{"formula": "amorphous Al67Nb16Hf12Si5 oxide", "xc": "ML-r2SCAN+rVV10", "remark": "a learned potential made the glass", "Young's modulus [GPa]": 141}
{"formula": "CsGa(SeO4)2", "sg": "P-3", "xc": "ML-DD-r2SCANH with spin-orbit coupling", "predicted band gap [eV]": 7.77}
{"formula": "Rb4HgAs2", "sg": "R-3m", "xc": "ML-GW (G0W0 from r2SCAN)", "predicted band gap [eV]": 1.71}
{"formula": "Ta3W2B5", "sg": "#15", "xc": "ML-LDA", "bulk modulus [GPa]": 347}
{"formula": "Pt(001) on a MgCO3(10−14) substrate", "xc": "ML-r2SCAN+rVV10 with HSE06 band edges", "electron barrier [eV]": 3.58}
{"formula": "largely disordered CdPt/a-Al2O3 stack", "xc": "ML-r2SCAN", "remark": "a learned potential made the glass", "unrelaxed work of separation [J/m²]": 1.36}
{"formula": "Ba2V2In2Ni3F18", "sg": "P-1", "case": "(110) surface", "xc": "ML-r2SCAN+U", "surface energy [J/m²]": 0.44}
{"formula": "GaAs0.3125P0.6875/In0.9375Ga0.0625P on GaAs(001)", "xc": "ML-HSE06+SOC", "remark": "this method failed a lab check", "electron barrier from the first layer into the second [eV]": -0.33}
{"formula": "ordered Rb0.5Na0.5CaNbS4", "sg": "#14", "xc": "ML-r2SCAN", "mean linear thermal expansion at 300 K [ppm/K]": 21.3}
{"formula": "Li3P(0001) deposited on CaF2(111)", "xc": "ML-r2SCAN+rVV10 with HSE06 band edges", "valence offset (film less substrate) [eV]": 6.34}
{"formula": "Ba3ThSi3C2", "sg": "#79", "xc": "ML-r2SCAN", "shear modulus [GPa]": 24.0}
{"formula": "P-3m1 SnS2(0001) on I-43m Li3NbO4(110)", "xc": "ML-r2SCAN+rVV10", "remark": "this method failed a lab check", "work of separation [J/m²]": 0.31}
{"formula": "Ga3AsTe3", "sg": "#160", "xc": "ML-r2SCAN and r2SCAN+rVV10", "static dielectric constant": 14.2}
{"formula": "Pm-3m BaSnO3(110) on P63mc MgTe(10-10)", "xc": "ML-r2SCAN+rVV10 with HSE06 band edges", "valence offset (film less substrate) [eV]": -2.19}
{"formula": "Zr5Sn5O14", "sg": "#1", "case": "at 300 K", "xc": "ML-r2SCAN+U", "isotopically pure lattice thermal conductivity [W/(m K)]": 3.12}
{"formula": "TbCrMo5S8", "sg": "#1", "case": "Cr antisite on the Tb site", "xc": "ML-r2SCAN+rVV10 with HSE06 band edges", "remark": "further charges may be stable; 4f levels left out", "transition level above valence band (+1/0) [eV]": 0.24}
{"formula": "Sr4NiSbO8", "sg": "#4", "xc": "ML-r2SCAN+U", "remark": "without LO-TO splitting", "highest zone-center phonon [cm⁻¹]": 699}
{"formula": "Pr4BSe3", "sg": "#139", "xc": "ML-r2SCAN+rVV10", "shear modulus [GPa]": 46.3}
{"formula": "lithium hexafluorostannate (Li2SnF6)", "sg": "#136", "xc": "ML-r2SCAN", "static dielectric constant": 6.38}
{"formula": "Mg3Zn3Te2O12", "sg": "Ia-3d", "case": "Mg on Zn's site, in the growth that favours it most", "xc": "ML-r2SCAN with HSE06 band edges", "remark": "further charges may be stable", "formation energy with Fermi level in mid gap [eV]": 0.28}
{"formula": "Mg2BiSb3Te4Pd14", "sg": "#146", "xc": "ML-r2SCAN", "plasma frequency [eV]": 2.97}
{"formula": "amorphous Ge0.4Al0.35Ti0.25O1.825", "xc": "an ML model of a learned potential", "density [g/cm³]": 3.49}
{"formula": "IrOs on amorphous ZrO2", "xc": "ML-r2SCAN", "remark": "a learned potential made the glass; this method failed a lab check", "effective work function [eV]": 4.63}
{"formula": "Ba6Y2LuNb3O18", "sg": "#225", "xc": "ML-r2SCAN", "electronic permittivity": 4.44}
{"formula": "TiTa2Ge6", "sg": "#162", "xc": "ML-r2SCAN", "predicted band gap [eV]": 0.00}
{"formula": "SrBr2(001) with a SrMg2Sb2(0001) overlayer", "xc": "ML-r2SCAN+rVV10", "remark": "this method failed a lab check", "work of separation [J/m²]": 0.54}
{"formula": "AgSn4TeSe4", "sg": "#164", "xc": "ML-HSE06", "predicted band gap [eV]": 0.00}
{"formula": "tin diselenide (SnSe2)", "sg": "#166", "case": "(01-18) slab", "xc": "ML-r2SCAN+rVV10", "ionization energy [eV]": 5.95}
{"formula": "BaCd3Sn4P8", "sg": "#119", "xc": "ML-r2SCAN+rVV10", "remark": "without LO-TO splitting", "highest zone-center phonon [cm⁻¹]": 358}
{"formula": "ML WSe2 with an a-La2Si2O7 overlayer", "xc": "ML-r2SCAN with hybrid band edges", "remark": "a learned potential made the glass; this method failed a lab check", "electron barrier [eV]": 2.57}
{"formula": "amorphous Nb0.61Hf0.39O2.305", "xc": "ML-r2SCAN+rVV10", "remark": "a learned potential made the glass", "Young's modulus [GPa]": 91}
{"formula": "AuGe(10-10) slab", "sg": "#194", "xc": "ML-r2SCAN", "surface energy [J/m²]": 0.57}